## V6CrPt intermetallic (space group Amm2, orthorhombic)
ML-r²SCAN results
energy of formation: -0.2 eV/atom